Q: What does ML-r²SCAN+rVV10 give for a-ZrO$_2$–Nb$_2$O$_5$–HfO$_2$ (54.9 mol% ZrO$_2$, 22 mol% Nb$_2$O$_5$, 23.2 mol% HfO$_2$) (remark: a learned potential made the glass)?
A: The formation energy per atom is -3.36 eV/atom.

Q: What does ML-r2SCAN give for amorphous P75Ta25 (remark: a learned potential made the glass)?
A: The formation energy per atom is -0.33 eV/atom.